1. K3YTa2SiO10 (P-3m1): ML-HSE high-frequency dielectric constant ε_∞ 3.39
2. CsZrNb3AlPt4 (P3m1): ML-r²SCAN bare plasma frequency ω_pl 2.93 eV
3. TiAl(101)/Pd2Si(10−11) interface: ML-r²SCAN+rVV10 (remark: this method failed a lab check) reversible work per unit area to separate the interface into two free surfaces 3.15 J/m²
4. La4Ga6O15 (Cm, No. 8), V_{O} center: ML-DD-RSH-CAM (remark: further charges may be stable) (+1/0) donor level above the valence band 4.11 eV